Approximate values: calculated results with some random noise added.

At the approximate HSE06 level, the metastable donor ionization energy (+1/0) for the lithium–silicon complex (Li_i–Si_Hf) in m-hafnium oxide is about 0.78 eV.
We report the approximate HSE06 metastable donor ionization energy (+1/0) for the hydrogen–fluorine complex (H_i–F_O) in monoclinic ordered Hf0.5Zr0.5O2 (Pc, ordered alloy phase) as 2.58 eV.
For the fluorine–fluorine complex (F_O–F_O) in low quartz (silica), the metastable (0/-1) charge transition level below the CBM at the approximate HSE06 level of theory is -0.20 eV.
Method: approximate HSE06; property: metastable (0/-1) charge transition level below the CBM; structure: the yttrium–carbon complex (Y_Hf–C_O) in monoclinic hafnium oxide; value: about 2.25 eV.
We consider the vacancy–chlorine complex (v_Te–Cl_Te) in zinc telluride (ZnTe) (remark: the host may rearrange around Cl_Te–v_Te(+1)), for which the approximate HSE06 metastable (+2/+1) charge transition level below the CBM is about 2.7 eV.
Our approximate HSE06 estimate of the metastable (+4/+3) charge transition level below the CBM for N on O's site next to interstitial Ga in beta-Ga2O3 (C2/m) (remark: N_O–Ga_i(+4) may not be converged) is 3.44 eV.
In the case of the gallium–carbon complex (Ga_i–C_O) in β-gallium oxide (C2/m) (remark: C_O–Ga_i(+6) may not be converged), the metastable (+6/+5) charge transition level below the CBM from approximate HSE06 is about 3.0 eV.
The approximate HSE06 data give the metastable (+4/+3) charge transition level below the CBM for S on O's site next to W on Hf's site in monoclinic HfO2 (P21/c) (remark: a level of S_O–W_Hf may be missing) as about 3.71 eV.
The approximate HSE06 functional places the metastable (-1/-2) charge transition level below the CBM for the lithium–gallium complex (Li_Mg–Ga_Mg) in magnesium oxide (MgO) at about 1.05 eV.
The metastable (-3/-4) charge transition level below the CBM that approximate HSE06 assigns to a hafnium vacancy defect in monoclinic ordered Hf0.5Zr0.5O2 (Pc, ordered alloy phase) (remark: v_Hf can rearrange into a lower defect) is 3.91 eV.
If approximate HSE06 is used for the hydrogen–lithium complex (H_i–Li_Zn) in zinc selenide (ZnSe), the resulting metastable (-1/-2) charge transition level below the CBM is 0.31 eV.
The metastable donor ionization energy (+1/0) obtained with approximate HSE06 for the phosphorus–phosphorus complex (P_C–P_C) in cubic carbon (C) (Fd-3m) (remark: P_C–P_C(0) has rearranged away from the named sites; the host may rearrange around P_C–P_C(0)) is 2.89 eV.
Approximate HSE06 puts the metastable donor ionization energy (+1/0) for Ga on Ge's site next to N on O's site in rutile GeO2 (P42/mnm) at about 2.67 eV.
Q: What is the approximate HSE06 metastable donor ionization energy (+1/0) for the vacancy–cadmium complex (v_N–Cd_Ga) in gallium nitride (GaN)? A: 2.4 eV.
Evaluating the metastable (-1/-2) charge transition level below the CBM for the lutetium–barium complex (Lu_Hf–Ba_Hf) in monoclinic hafnium oxide (P21/c) (remark: the host may rearrange around Ba_Hf–Lu_Hf(-1)) with approximate HSE06 gives 4.02 eV.
If approximate HSE06 is used for the silicon–gallium complex (Si_Zr–Ga_Zr) in monoclinic zirconia (remark: some electrons of Ga_Zr–Si_Zr(-3) may be the host's own; the host may rearrange around Ga_Zr–Si_Zr(-3)), the resulting metastable (-2/-3) charge transition level below the CBM is 0.5 eV.
